Estimates, from a fitted model

Table. ML-estimated a lattice parameter [Å].
F6GeZn [#148] = 5.086
Fe4GdO12Sc3 [#204] = 7.67
Ag2As4Cl6Hg7 [#205] = 10.39
LuFe1.68Ni0.32Si2 [#139] = 3.899
KLuO2 [#166] = 3.378
S4TmV [#141] = 8.65
BaEu5S [#123] = 5.885
NiAl2Se4 [P-3m1] = 3.940
Y2Bi17 [R-3m] = 8.02
HfCd1.8Cu0.2 [#227] = 9.41
ClSSm [#166] = 4.770
PtTa3 [#223] = 5.237
O4RhBa2 [I41/acd] = 4.545
B6Co6Nb [#191] = 5.195
InPt0.05Rh0.95F6 [R-3] = 5.203
DyNiMnAs2 [P-3m1] = 4.064